Surrogate-model predictions

Within surrogate HSE06, W on Hf's site next to interstitial Mn in ferroelectric orthorhombic HfO2 is found to have a binding energy of the complex formed via W_Hf(-2) + Mn_i(-1) → W_Hf–Mn_i(-3) of 1.03 eV.

Interstitial F next to interstitial H in Hf0.5Zr0.5O2 in hafnia's polar orthorhombic form, with Hf and Zr in alternate (001) planes was studied in ML-estimated HSE06, where its charge-neutral pair binding energy equals 4.54 eV.

Cd on Hf's site next to In on Hf's site in zircon-type HfSiO4 was studied in estimated HSE06, where its pair binding energy (Cd_Hf(0) + In_Hf(+1) → Cd_Hf–In_Hf(+1)) equals 0.38 eV.

A Si vacancy paired with an interstitial vanadium atom in β-silicon nitride was studied in ML-estimated HSE06, where its association energy (energy released on pairing) for V_Si⁴⁻ + vanadium_i⁺ -> (V_Si-vanadium_i)³⁻ equals 5.25 eV.

Boron in place of one carbon atom paired with indium in place of one carbon atom in 4H-SiC (P63mc) was studied in ML-estimated HSE06, where its defect-pair binding energy for B_C(-1) + In_C(0) → B_C–In_C(-1) equals 0.54 eV.

Re on Al's site next to interstitial O in α-Al2O3 was studied in surrogate HSE06, where its neutral complex dissociation energy equals 2.57 eV.

Within ML-HSE06, the nearest-neighbour pair of the Mn interstitial and Si at a site normally held by Zn in crystalline InGaZnO4, with Ga and Zn ordered in rows is found to have a fixed-charge binding energy (q = +5) of -1.65 eV.

Hf on Ga's site next to Si on As's site in zinc-blende GaAs (F-43m) was studied in estimated HSE06, where its binding energy with the Fermi level at mid-gap equals 0.41 eV.

The Sr_Si-H_i complex in α-quartz SiO2 was studied in ML-HSE06, where its complex binding energy, Sr_Si(0) + H_i(+1) → Sr_Si–H_i(+1) equals 2.14 eV.

Within ML-predicted HSE06, interstitial F next to interstitial Ni in rock-salt MgO is found to have an energy released by the reaction F_i(-1) + Ni_i(0) → F_i–Ni_i(-1) of 0.4 eV.

Within estimated HSE06, the nearest-neighbour pair of the C_i defect and an extra H atom between lattice sites in beta-Ga2O3 is found to have a charge-neutral pair binding energy of 0.78 eV.

Ga in place of one Cu atom paired with Na on the Cu site in Cu2O (Pn-3m) was studied in estimated HSE06, where its association energy for Ga_Cu(0) + Na_Cu(0) → Ga_Cu–Na_Cu(0) equals 0.08 eV.

Gold at a silicon site next to interstitial chlorine in diamond cubic Si was studied in ML-predicted HSE06, where its binding energy of the complex formed via Au_Si(+1) + Cl_i(+1) → Au_Si–Cl_i(+2) equals 0.67 eV.

A complex of Ca substituting for Ge and an extra, interstitial N atom in α-quartz GeO2 (P3121) was studied in ML-predicted HSE06, where its binding energy of the complex formed via Ca_Ge(-2) + N_i(+1) → Ca_Ge–N_i(-1) equals 2.68 eV.

Within surrogate HSE06, As on In's site next to W on In's site in zinc-blende InP is found to have a complex binding energy for total charge +3 of 0.08 eV.

The first-neighbour pair formed by Cr at an interstitial site and a single O vacancy in Si2N2O (Cmc21) was studied in ML-predicted HSE06, where its energy lowering upon pairing, v_O(-1) + Cr_i(-1) → v_O–Cr_i(-2) equals 2.16 eV.